dicalcium germanate (I4/mmm), (110) facet, from the bulk band edges; ML-DFT-r2SCAN; ionization energy 6.54 eV
La3N12As2 (P-3m1); ML-r²SCAN+D4; ΔH$_{f}$ -0.53 eV atom⁻¹
Ag$_{8}$Ti$_{8}$O$_{27}$ (silver titanium oxide) (P$\bar{4}$m2), point defect $\mathrm{V_{O}}$ (q = 0), O-rich chemical potentials; ML-DFT-r2SCAN; ΔE$_{f}$ -0.07 eV
ordered Zn$_{0.5}$Hg$_{0.5}$Bi$_{2}$Sb$_{2}$Se$_{7}$ (I$\bar{4}$2d); ML-DFT-HSE06; estimated band-gap energy 1.28 eV
In-Ga-Ni compound In$_{4}$Ga$_{2}$Ni$_{3}$ (I4/mcm); ML-DFT-r2SCAN; bulk resistivity at room temperature 20.4 μΩ cm
Pm-3m ScPt(110) on Fm-3m CsF(100); ML-r²SCAN+rVV10 (remark: this method failed a lab check); work of separation 0.77 J/m^2
strontium indium oxide (Cccm); ML-r²SCAN+rVV10; hole mass 2.51 m_e
Al$_{3}$Sc (111) deposited on Sn-terminated SrSnO$_{3}$ (010) (orthorhombic perovskite type); ML-r²SCAN+rVV10 with HSE06 band edges; E$_{c}$ − E$_{F}$ at the interface 0.18 eV
Cs$_{4}$KTiWO$_{3}$F$_{9}$ (Pm); ML-DFT-HSE06; estimated band-gap energy 5.45 eV
HfV$_{2}$O$_{4}$ (hafnium vanadium oxide) (Fd$\bar{3}$m), point defect $\mathrm{Vac_{V}}$ (q = 0), V-rich chemical potentials; ML-r²SCAN+U; ΔE$_{f}$ 1.26 eV
Ca-Zn compound Ca$_{2}$Zn$_{7}$ (R$\bar{3}$m), (01$\bar{1}$2) facet; ML-DFT-r2SCAN; WF 3.28 eV
junction between InP$_{0.0625}$As$_{0.9375}$ and Ga$_{0.75}$Al$_{0.25}$P on a (001) InP substrate; ML-HSE06 + spin-orbit coupling (remark: this method failed a lab check); band offset CBM(Al$_{0.25}$Ga$_{0.75}$P) − CBM(InAs$_{0.9375}$P$_{0.0625}$) 0.50 eV